Estimates, from a fitted model

# ML-estimated band-gap energy [eV]; ML-estimated volume per atom [Å^3]; ML-estimated heat conductivity [W/(cm K)]; ML-estimated energy of formation [eV/atom]
TlBiSe3: 0.66 28.1 0.0050 -0.29
KDy2Ag3Te5: 1.22 29.8 0.0062 -0.97
MoSe1.52S0.48: 1.66 19.50 0.250 -0.83
K3AlIn16S27: 2.22 23.5 0.0140 -0.90
CsRb2BiCl6: 3.30 35.0 0.00381 -1.76
Sr5ZnSb4O16: 4.14 13.03 0.0224 -2.44
KPb2Cl4.8Br0.2: 4.19 27.8 0.00440 -1.49
Mg3Sb0.2N1.8 (Ia-3): 2.38 13.19 0.063 -0.89
La0.3Pr0.7BiSTeO: 0.40 24.8 0.0097 -1.70
SnAg0.3ZnCu1.7Se4: 1.00 23.4 0.0214 -0.48
ErV2FeO8: 1.97 12.97 0.0316 -2.61
CsEr0.28Lu6.72Se11: 1.69 28.3 0.0136 -1.99
Ba2IrBr7: 2.31 31.2 0.0052 -1.68
BaTi2MnO6: 2.29 12.03 0.0208 -3.12
Mg0.96Ba0.04TiO3 (#148): 4.07 10.42 0.0500 -3.26
InP0.85Sb0.15 (#216): 0.99 26.6 0.111 -0.31
K4Y7O7F11: 6.96 15.10 0.0291 -3.88
Li0.46Cu1.54SnS3: 1.31 20.4 0.0199 -0.58
Tl2S3 (dithallium trisulfide): 1.67 25.8 0.0074 -0.24
Fe0.17Hf0.8Zr0.2Se2: 0.49 23.6 0.0141 -1.37
Ta2H15N6F7: 4.96 8.84 0.0154 -1.20
In0.33Ga0.67P: 2.13 21.9 0.164 -0.47
TiBN3 (#167): 2.05 9.66 0.145 -1.01
CdAg2Sn0.72Ge0.28Se4: 1.16 26.9 0.0058 -0.37
NaNbTe2O7: 3.54 14.49 0.0133 -1.84
CdZnGe2As4: 0.86 23.7 0.0474 -0.17
In0.81Bi0.19PO4: 4.11 12.92 0.0273 -2.27
CsNbCuTe4: 0.79 34.0 0.0089 -0.58
In0.9177Ga0.0093Te: 0.36 31.0 0.0084 -0.38
NaAgZnS2: 2.41 20.3 0.0086 -0.81
ScGaTe3: 0.68 30.3 0.0137 -0.92
Tl2InGaO4: 2.76 16.32 0.0181 -1.46